Learned estimates of DFT results for possibly hypothetical materials

When the (011) surface of Ca4Mg3SnP in Pc is calculated with ML-r²SCAN, the surface energy is 0.7 J/m2.
When interstitial Cl in Rb4AuCl3 in Cmmm is calculated with ML-r²SCAN+rVV10 with HSE06 band edges (remark: further charges may be stable), the transition level above valence band (0/-1) is 1.5 eV.
We ran ML-HSE06 on GeSiSbS glass (atomic ratio Ge:Si:Sb:S = 54:16:6:24) (remark: a learned potential made the glass) and found that its predicted gap without tail states is 1.6 eV.
When the (210) surface of MgB4 in Pnma is calculated with an ML model of the study of adsorption in HSE06 (starting from r²SCAN's structures), the adsorption energy of O by HSE06 is -1.7 eV.